Estimates for ideal, clean interfaces

Compound; Method; Remark; Result
rhombohedral Ni3S2 (10-11) grown on cubic CsCl (100); estimated r2SCAN+rVV10; this method failed a lab check: work of separation; work of interfacial separation 0.62 J/m2
cubic SrN2O6 (100) grown on tetragonal BaWO4 (112); estimated r2SCAN+rVV10; -; work of interfacial separation 0.77 J/m2
TiSi2 (001) (C49 type)–W (110) interface; estimated r2SCAN+rVV10; this method has passed no lab check, and failed one on pairs that react; work of separation (WoS) 4.26 J/m2
cubic HfN (100) grown on tetragonal Nb5Si3 (100); estimated r2SCAN+rVV10; -; work of interfacial separation 2.72 J/m2
cubic ScPt (110) grown on orthorhombic Cu2GeTe3 (121); estimated r2SCAN+rVV10; -; work of interfacial separation 1.74 J/m2
R-3c InF3(01-12) on Cmce BaSiN2(010); estimated r2SCAN+rVV10; -; work of interfacial separation 0.77 J/m2
hexagonal HfB2 (0001) grown on cubic NaF (100); estimated r2SCAN+rVV10; this method failed a lab check: work of separation; work of interfacial separation 0.66 J/m2
C2/m NbTe2(20-1) on Fm-3m NiSi2(111); estimated r2SCAN+rVV10; -; work of interfacial separation 0.81 J/m2